Surrogate-model predictions

With estimated r2SCAN+rVV10, we obtain for F-43m InP(100) on Fm-3m PbSe(110) an interfacial work of separation of 0.83 J/m².

With estimated r2SCAN+rVV10, we obtain for a film of Pm$\bar{3}$m TiRu (100) on P4$_2$/mnm TiO$_2$ (100) (remark: this method failed a lab check: work of separation) an interfacial work of separation of 2.94 J/m².